Learned estimates of DFT results for known or invented materials.

monoclinic AlLuSe2 (space group C2) by ML-r2SCAN+rVV10 -> hole effective mass mp* 0.30 m_e
spinel Al2MgSe4 by ML-r2SCAN (remark: without LO-TO splitting) -> highest phonon wavenumber at q = 0 (without LO–TO splitting) 366 cm^-1
zincblende BN, Rh-for-N substitution by ML-r2SCAN with HSE06 band edges (remark: further charges may be stable) -> (0/-) charge transition level above the VBM 3.7 eV
amorphous Si74La14B12 oxynitride with 16% N by ML-r2SCAN with HSE06's shift (remark: a learned potential made the glass; this method failed a lab check) -> estimated Eg (Tauc) 5.7 eV
trigonal Cr2CeTlO8 (space group P-3m1) by ML-r2SCAN+U -> estimated band-gap energy 0.6 eV
Bi2HgSe2S2 (space group R-3m), S migration by the vacancy mechanism, charge: -2, path: the easiest by ML-r2SCAN on a learned potential's paths -> migration barrier 1.1 eV
trigonal TlPm4Fr5Se6 (space group P3m1) by ML-r2SCAN+rVV10 (remark: 4f levels left out) -> estimated band-gap energy 0.1 eV
cubic CoO (space group Fm-3m), migration of the O vacancy, ion charge: -2, path: the easiest by ML-HSE06 on a learned potential's paths -> migration barrier 2.0 eV
orthorhombic Cu5Ag2Tb (space group Pbam) by ML-r2SCAN -> formation energy per atom -0.1 eV per atom
orthorhombic Ni4Y3Si4 (space group Immm) by ML-r2SCAN -> incompressibility 129 GPa
U5ScBi6 (space group C2/m) by ML-HSE06 -> estimated band-gap energy 0.0 eV
Mn3Fe3La4Al2O18 (space group Cm) by ML-r2SCAN+U -> estimated band-gap energy 0.6 eV
cubic PtMg6O8 (space group Fm-3m) by ML-r2SCANh (remark: without LO-TO splitting) -> highest phonon wavenumber at q = 0 (without LO–TO splitting) 628 cm^-1
TiHfO4 (space group I41md) by ML-r2SCAN -> ε∞ 5.6
Ca3Hf3WN8 (space group R-3m), neutral N vacancy, N-rich by ML-r2SCAN -> ΔEf 2.6 eV
Os3V on amorphous HfO2 by ML-r2SCAN (remark: a learned potential made the glass; this method failed a lab check) -> effective metal work function 4.2 eV